Task: estimate the ML-r²SCANh, of the electrons alone, at long wavelengths result for Cu4Fe2In3S6Th3 [Pbcm].
Answer: birefringence 0.319

Task: estimate the ML-HSE06 hybrid DFT result for YGa7N8 (yttrium gallium nitride) [Cm].
Answer: birefringence 0.031

Q: What does ML-HSE06 hybrid DFT give for Sr2LuAlS5 (strontium lutetium aluminum sulfide) [C2/c]?
A: The birefringence is 0.045.

Task: estimate the ML-r2SCAN meta-GGA result for Cd2Zn2Ta2O9 (cadmium zinc tantalum oxide) [P-3c1].
Answer: birefringence 0.089

Task: estimate the ML-r²SCAN and r²SCAN+rVV10 result for CrCsP2Se7 [P-1].
Answer: birefringence 0.501

Q: What does ML-r²SCAN+U and HSE06 give for CsNiCl3 (cesium nickel chloride) [P6_3/mmc]?
A: The birefringence is 0.086.

Q: What does ML-r²SCAN+U and HSE06 give for AlBe2GaO8Ti2 [I-4m2]?
A: The birefringence is 0.056.

Task: estimate the ML-HSE06, on the structure from r²SCAN+U, of the electrons alone, at long wavelengths result for VCu3AgP4O14 [Pm].
Answer: birefringence 0.121